Machine-learning estimates, not calculations

{"formula": "zinc-blende ZnS", "case": "Fe–Be defect pair (Fe_Zn–Be_Zn)", "xc": "surrogate DFT-HSE06", "pair binding energy for (Be_Zn–Fe_Zn)⁰ from Be_Zn⁰ + Fe_Zn⁰ (energy released on pairing) [eV]": 0.1}
{"formula": "GaP", "sg": "F-43m", "case": "migration of the La_Ga–v_Ga pair, zinc-blende, triply negative", "xc": "estimated DFT-r2SCAN", "migration barrier [eV]": 2.5}